A fitted model's guesses for materials that may not exist

Q: What does ML-r2SCAN give for a neutral C vacancy in C16H11NOS in P-1 (C-rich)?
A: The formation energy is 0.13 eV.

Q: What does ML-HSE06+SOC give for the interface of Hg₀.₁₈₇₅Zn₀.₈₁₂₅S₀.₈₁₂₅Te₀.₁₈₇₅ with SiGe (Ge content 40.625%), (001) orientation, at the in-plane lattice constant of Si₀.₇₅Ge₀.₂₅ (remark: this method failed a lab check)?
A: The hole barrier from the first layer into the second is -0.72 eV.